# Predictions of a model fitted to DFT for possibly hypothetical materials (not first-principles results)

In7Sn4Se4 [P3m1], Se migration by the interstitial mechanism, path: the easiest by ML-r2SCAN on a learned potential's paths → migration barrier 0.64 eV
monoclinic Ba(NpO₃)₂ [C2/c] by ML-HSE06 → formation energy -3.23 eV/atom
amorphous Be₀.₇Bi₀.₃O₁.₁₅ on top of GaN by ML-r2SCAN with hybrid band edges (remark: a learned potential made the glass; this method failed a lab check) → electron barrier 0.97 eV
Sc4Ga2Ag4S11 [P-4] by ML-r²SCAN → static dielectric constant 12.9
triclinic C₁₀H₁₂F₆PbN₄O₆Se₂ [P-1] by ML-r2SCAN+rVV10 → predicted band gap 3.28 eV
CaFe2O4-type BaHo₂O₄ by ML-r²SCAN (remark: 4f levels left out) → predicted band gap 3.79 eV
Pd5B2 on β-Ga2O3(001) by ML-r2SCAN with HSE06 band edges (remark: this method failed a lab check) → electron barrier 0.63 eV
monoclinic Nb₄Ni₂Ga₅ [P2/m] by ML-r²SCAN → formation energy -0.32 eV/atom